compound  symmetry  case  theory  remark  result
In8As7SbS32  P-4  -  ML-r2SCAN+rVV10  -  magnetic moment 0.00 Bohr magnetons per atom
Ti4K4OI12  Cm  -  ML-r2SCAN+U+rVV10  -  transverse sound velocity 1.3 km/s
C9H7ClAs2S2  P21  -  ML-r2SCAN+rVV10  -  C66 5 GPa
Ga2MnSrO6  R3  at 300 K  ML-r2SCAN+U  -  wavenumber below which vibrational modes carry 90% of the heat current 179 cm⁻¹
NbTbCa2O6  Fm-3m  -  ML-r2SCAN + SOC  4f levels left out  r2SCAN+SOC band gap 3.3 eV
Ag3FeV2O8  C2/c  -  ML-r2SCAN+U  -  Debye temperature from the mean phonon frequency 621 K
MoSb5  Cmmm  -  ML-DFT (r2SCAN)  -  volume-normalized absorption cross section of a small nanosphere in water (400–700 nm) 8.1 μm²/μm³
Bi4BeSr8Ba  P1  -  ML-DFT (r2SCAN)  -  density-of-states mass of conduction electrons 1.2 m_0
ZnIr2Se4  Fd-3m  -  ML-DFT (r2SCAN)  -  amorphous limit of the lattice thermal conductivity 0.66 W/m·K
MoMnBaO6  P312  -  ML-r2SCAN+U  -  slope of Eg versus pressure 9 meV/GPa
Ca3Pm3TlSiN2  R-3m  -  ML-r2SCAN+rVV10  4f moments left out  magnetic moment 0.00 Bohr magnetons per atom
Nb2CrTe2Se4  P1  -  ML-r2SCAN+rVV10  -  magnetic moment 0.00 Bohr magnetons per atom
MnTb3B7  Cmcm  -  ML-DFT (r2SCAN)  -  C44 156 GPa
LuScO3  R-3  Sc-site Co (CoSc)  ML-hybrid DFT (HSE06)  further charges may be stable  E_CBM - E(0/-) 3.9 eV
MoZrTl6S8  F-43m  at 300 K  ML-DFT (r2SCAN)  -  off-diagonal contribution to lattice thermal conductivity in percent 39
Al6Ta2Sb2O19  P-1  -  ML-DFT (r2SCAN)  -  C13 141 GPa
AlZn9Ag2  P4/mmm  -  ML-DFT (r2SCAN)  -  Im ε_inter at ħω = 2 eV 10
glassy Y0.49Al0.38Hf0.13O1.57  -  -  ML-r2SCAN+rVV10  a learned potential made the glass  average distance between bonded atoms 2.13 angstrom
Rb2Ba2YbNpS2O16  P-1  -  ML-r2SCAN shifted to the HSE06 gap  -  optical absorption edge at 1 μm⁻¹ (direct transitions only) 3.8 eV
Sr2Ag2O3  Fdd2  at 300 K  ML-DFT (r2SCAN)  -  wavenumber below which vibrational modes carry 50% of the heat current 36 cm⁻¹
Nb4ScSe8  F-43m  -  ML-DFT (r2SCAN)  -  Im ε_inter at ħω = 3 eV 9
Mg2GdCu2SbO7  Ima2  -  ML-r2SCAN shifted to the HSE06 gap  -  index of refraction at 589 nm 2.2
RaIn2GeO6  R3  -  ML-r2SCAN+U  -  electron effective mass along the c axis 0.27 m_0
ZnNd2BaO5  I4/mcm  -  ML-DFT (r2SCAN)  -  electron Fröhlich coupling constant 2.5
Ru4GaZn3Sr2  P-4m2  -  ML-DFT (r2SCAN)  -  λ_dip (reflectance) 490 nm
KCsB2H8  R-3m  -  ML-r2SCAN + SOC  -  k-linear spin-splitting coefficient of the valence band 0.000 eV Å
Ga8Mg3  C2/m  -  ML-DFT (r2SCAN)  -  average interband contribution to Im(ε) in the 800–2500 nm range 77
Ag4Cd3ZnK4Se8  Cmme  -  ML-r2SCAN+rVV10 shifted to the HSE06 gap  -  589 nm absorption coefficient due to k-conserving transitions 0 per μm
RaDy2TiAs2O11  P21  -  ML-DFT (r2SCAN)  -  valence-band density-of-states effective mass 7 m_0
Cu3Au(111) on CaF2(110) (fluorite type)  -  -  ML-r2SCAN+rVV10  this method failed a lab check  min(W_sep, 2γ_metal) 0.5 J m-2
IrIn2Ca2Ba6Se2O4  P4/mmm  -  ML-r2SCAN+rVV10  -  C12 44 GPa
Y8MgAs8Rh4Au2  Pbcm  -  ML-DFT (r2SCAN)  -  bulk modulus B 103 GPa